Sb32Te36S32 glass (at.%) by ML-r2SCAN+rVV10 (remark: a learned potential made the glass) → average bond length d_avg 2.678 angstrom
Al3Pd (Cmcm, No. 63) by ML-DFT-r2SCAN → largest principal plasma frequency 6.62 eV
Ba2Mg12Sn5 (R-3m) by ML-DFT-r2SCAN → R at λ = 650 nm 63.2 %
Fe2CoNi5Al4 (P-3m1) by ML-DFT-r2SCAN → DOS at EF 0.606 per eV per atom
CrCo4Tc14Ir11 (Amm2, No. 38) by ML-DFT-r2SCAN → Debye sound velocity vD 3.71 km/s
K3HfMgBr7Cl2 (I4mm, No. 107) by ML-DFT-HSE06 → predicted minimum direct energy gap 4.32 eV
LaCu4Ga (F-43m, No. 216) by ML-DFT-r2SCAN → root-mean-square Fermi velocity 3.48 ×10⁵ m/s
SrCr2O4 (P21/m, No. 11) by ML-r2SCAN+U → conduction-band density-of-states effective mass 4.6 m_e
AlNb3O6 (R-3c, No. 167) by ML-DFT-r2SCAN → cell volume per atom 11.1 Å^3/atom
LiSrWF8 (I-4) by ML-r2SCAN+U → elastic stiffness C33 58 GPa
ScNiAgGa2 (Imm2, No. 44) by ML-DFT-r2SCAN → reflectance R(λ_dip) 47.1 %
Mn2Re22B32WC (R3m, No. 160) by ML-DFT-r2SCAN → bulk resistivity × electron mean free path 19.6 ×10⁻¹⁶ Ω m²